# A fitted model's guesses (not first-principles results)

| Formula | Space group | Case | Functional | Remark | Result |
|---|---|---|---|---|---|
| (010)-oriented HgCd2S3 surface | No. 9 | - | ML-r²SCAN+rVV10 | - | surface energy per unit area 0.5 J/m^2 |
| Sr(111) on NbB(010) (CrB structure) | - | - | ML-r²SCAN+rVV10 | this method failed a lab check | reversible work per unit area to separate the interface into two free surfaces 1.8 J/m^2 |
| Al | Fm-3m | dilute Sn solute | ML-DFT-r2SCAN | - | solution energy relative to the elemental solute 1.1 eV |
| Cs4K3RbGe4Pb4 | No. 47 | - | ML-DFT-r2SCAN | - | estimated energy band gap 1.1 eV |
| Lu0.8Si0.2O1.6 on InGaSb2 | - | - | ML-r²SCAN with hybrid band edges | a learned potential made the glass; this method failed a lab check | ΔEc (Lu0.8Si0.2O1.6 relative to InGaSb2) 3.1 eV |
| interface between Pd(001) and CaO(110) | - | - | ML-r²SCAN+rVV10 with HSE06 band edges | - | electron Schottky barrier 2.8 eV |
| InY3N4 | No. 31 | neutral V_{N}, N-rich growth conditions | ML-DFT-r2SCAN | - | E_form 2.3 eV |
| 1L-BiOCl contacted by AuAl2(111) | - | - | ML-r²SCAN+rVV10 with HSE06 band edges | this method failed a lab check | electron Schottky barrier -0.4 eV |
| amorphous Si53Al41Ti6 oxide | - | - | an ML model of a learned potential | - | mass per unit volume 2.4 g cm⁻³ |
| Co4W2Al3C3 | No. 15 | V_{Al} migration, path: the easiest | ML-r²SCAN on a learned potential's paths | - | migration barrier 0.9 eV |
| yttrium molybdate | No. 32 | Cl_{O} | ML-r²SCAN with HSE06 band edges | further charges may be stable | (0/+) donor level above the valence band 3.9 eV |
| CaCo3Si | No. 107 | - | ML-DFT-r2SCAN | - | estimated energy band gap 0.0 eV |